Estimates for ideal, clean interfaces

compound, theory, remark, work of separation [J/m²]
orthorhombic HfSi(110) on a hcp Er(0001) substrate, ML-predicted r2SCAN+rVV10, -, 2.8
monoclinic Co2Al9(101) on a trigonal MgI2(0001) substrate, ML-predicted r2SCAN+rVV10, this method failed a lab check: work of separation, 0.3
NiAl(110) in contact with rock salt-type ScN(001), ML-predicted r2SCAN+rVV10, this method failed its lab check, 1.2
orthorhombic Gd3NbO7(100) on an orthorhombic Ta3N5(001) substrate, ML-predicted r2SCAN+rVV10, -, 2
rhombohedral B6P(10-11) on a trigonal CuScS2(11-20) substrate, ML-predicted r2SCAN+rVV10, -, 2
Cmcm SrSn(010) on P63/mmc Co(0001), ML-predicted r2SCAN+rVV10, -, 1.7
cubic Co2MnSi(211) on a tetragonal Ta2Ni(211) substrate, ML-predicted r2SCAN+rVV10, -, 4.9
ZrSi2-type HfGe2(001) on an orthorhombic La3TaO7(100) substrate, ML-predicted r2SCAN+rVV10, this method failed a lab check: work of separation, 1.4
orthorhombic Sb2Se3(100) on an orthorhombic AlInN2(100) [wurtzite (11-20)] substrate, ML-predicted r2SCAN+rVV10, -, 0.6
B27-TiB(210) on a fcc Au(110) substrate, ML-predicted r2SCAN+rVV10, -, 3.2
Ce(001) on B-ended W2B(001) (CuAl2 structure), ML-predicted r2SCAN+rVV10, "this method has passed no lab check, and failed one on pairs that react", 3.7
rhombohedral InF3(01-12) on a tetragonal KAgO(101) substrate, ML-predicted r2SCAN+rVV10, -, 0.6